ML-r2SCAN meta-GGA gives Y2MoO6 in I41/acd (at 300 K) an isotopically pure lattice thermal conductivity of 2.53 W/(m K).